Surrogate-model predictions

## pyrite-type CuS₂(100)/monoclinic HfTe₃(001) interface
ML-predicted r2SCAN+rVV10 results
work of separation per unit area: 0.3 J/m^2

## hexagonal Mg(10-11)/hexagonal BaAg₅(10-10) interface
ML-predicted r2SCAN+rVV10 results
work of separation per unit area: 1.7 J/m^2